Estimates, from a fitted model

For each compound: ML-estimated formation enthalpy [eV/atom]; ML-estimated volume per atom [Å³]
Mo$_{1.8}$Ni$_{0.2}$ = 0.01 15.18
Re0.84Fe0.16 = -0.02 14.14
Ti2CdPd = -0.32 17.04
CaAsF$_7$ (P2$_1$/c) = -2.9 14.38
ZnMo$_3$Na$_6$SiO$_{15}$ = -2.2 14.02
Ge$_2$B$_2$Se$_5$ = -0.26 22.3
Sr2NbO3N = -2.7 14.71
NbAl$_{1.18}$Cu$_{0.82}$ (P6$_3$/mmc) = -0.40 15.04